{"formula": "Cs2GeS3", "sg": "C2/m", "xc": "ML-hybrid DFT (HSE06)", "estimated band gap [eV]": 3.48}
{"formula": "Mn2Cr4AsPO16", "sg": "P3m1, No. 156", "xc": "ML-hybrid DFT (HSE06)", "estimated band gap [eV]": 1.74}
{"formula": "UWO6", "sg": "P21/c", "xc": "ML-hybrid DFT (HSE06)", "estimated band gap [eV]": 3.73}
{"formula": "MgSn2F6", "sg": "P21/c", "xc": "ML-hybrid DFT (HSE06)", "estimated band gap [eV]": 5.25}